| compound | theory | remark | Schottky barrier Φ_n [eV] |
|---|---|---|---|
| NbTe2(10-1) on a MgSiAs2(101) substrate | ML-r2SCAN+rVV10 with HSE06 band edges | this method failed a lab check | 1.2 |
| Mg(0001) on a GaSb(111)B substrate, lattice match 3 | ML-r2SCAN+rVV10 with HSE06 band edges | this method failed a lab check | 0.6 |
| Fm-3m Ag(100) on P42/mnm GeO2(100) | ML-r2SCAN+rVV10 with HSE06 band edges | this method failed a lab check | -0.2 |
| YRh2(100) on a MoO3(100) substrate | ML-r2SCAN+rVV10 with HSE06 band edges | this method failed a lab check | 0.2 |
| cubic La(100) on a PbSe(100) substrate | ML-r2SCAN+rVV10 with HSE06 band edges | this method failed a lab check | -0.1 |
| P63/mmc Ti3Al(10-10) on R-3m CuAlO2(01-12) | ML-r2SCAN+rVV10 with HSE06 band edges | this method failed a lab check | 1.4 |
| Cu(100) on a TlF3(010) substrate | ML-r2SCAN+rVV10 with HSE06 band edges | this method failed a lab check | -0.6 |
| ThTe(100) on a CaF2(111) substrate | ML-r2SCAN+rVV10 with HSE06 band edges | this method failed a lab check | 1.7 |
| Fm-3m ZrB12(100) on Pnma Ba3GeO(010) | ML-r2SCAN+rVV10 with HSE06 band edges | this method failed a lab check | 0.6 |
| Pr(0001) on a SrPo(100) substrate | ML-r2SCAN+rVV10 with HSE06 band edges | this method failed a lab check; 4f levels left out | 0.1 |
| NiB(010) on a ZnSe(110) substrate | ML-r2SCAN+rVV10 with HSE06 band edges | this method failed a lab check | 1.1 |
| YPd3(100) on an YAlO3(110) substrate | ML-r2SCAN+rVV10 with HSE06 band edges | this method failed a lab check | 3.2 |